Machine-learning estimates, not calculations

Within ML-estimated r2SCAN+rVV10, F-43m NiMnSb (100) deposited on R-3m Sr$_3$V$_2$O$_8$ (01-12) (remark: this method failed a lab check: work of separation) is found to have a work of separation of 1.15 J/m².
P6$_3$/mmc Hf (10-11) deposited on P6$_3$/mcm Hf$_5$Si$_3$ (10-10) was studied in ML-estimated r2SCAN+rVV10, where its work of separation equals 3.88 J/m².
Within ML-estimated r2SCAN+rVV10, Sc(0001) on NiGe(210) (MnP structure) (remark: this method has passed no lab check, and failed one on pairs that react) is found to have a work of separation of 3.19 J/m².
Within ML-estimated r2SCAN+rVV10, P-62m TaN (10-10) deposited on P2/c ScNbO$_4$ (010) (remark: this method failed a lab check: work of separation) is found to have a work of separation of 2.73 J/m².
Within ML-estimated r2SCAN+rVV10, I4/mmm MoSi$_2$ (110) deposited on I4/mmm Y$_2$BiO$_2$ (101) is found to have a work of separation of 1.33 J/m².
Pm-3m YPd3(100) on P63/mmc BN(0001) was studied in ML-estimated r2SCAN+rVV10 (remark: this method failed a lab check: work of separation), where its work of separation equals 0.66 J/m².
Fd-3m ZrMo$_2$ (111) deposited on Ibam Ti$_6$Ge$_5$ (110) was studied in ML-estimated r2SCAN+rVV10, where its work of separation equals 4.48 J/m².
Within ML-estimated r2SCAN+rVV10, Pm-3m PaIr$_3$ (100) deposited on C2/m Sr$_2$Ru$_3$O$_{10}$ (10-1) is found to have a work of separation of 4.57 J/m².
Within ML-estimated r2SCAN+rVV10, P6$_3$/mmc Pt$_2$B (10-10) deposited on Pn-3m Cu$_2$O (111) (remark: this method failed a lab check: work of separation) is found to have a work of separation of 2.28 J/m².
Pnma SrCaSi(101) on Pnnm RuSb2(010) was studied in ML-estimated r2SCAN+rVV10, where its work of separation equals 1.6 J/m².
Within ML-estimated r2SCAN+rVV10, Fm-3m GeTe (110) deposited on P4$_2$/mnm MgH$_2$ (110) is found to have a work of separation of 0.38 J/m².
Within ML-estimated r2SCAN+rVV10, P6$_3$/mmc Cd (0001) deposited on F-43m ZnSe (111)A (remark: this method failed a lab check: work of separation) is found to have a work of separation of 0.63 J/m².
Within ML-estimated r2SCAN+rVV10, Hf (0001) bonded to BaSO$_4$ (100) (baryte type) (remark: this method failed a lab check: a work of adhesion's change between two substrates) is found to have a work of separation of 1.15 J/m².
R-3m PdCoO$_2$ (01-12) deposited on R-3 Ba$_2$BiSbO$_6$ (10-14) was studied in ML-estimated r2SCAN+rVV10 (remark: this method failed a lab check: work of separation), where its work of separation equals 1.17 J/m².
Within ML-estimated r2SCAN+rVV10, Fm-3m Ca (100) deposited on Fd-3m ZrW$_2$ (111) is found to have a work of separation of 2.37 J/m².
Within ML-estimated r2SCAN+rVV10, Pm-3n V$_3$Si (100) deposited on Pm-3m ZrRu (100) is found to have a work of separation of 5.46 J/m².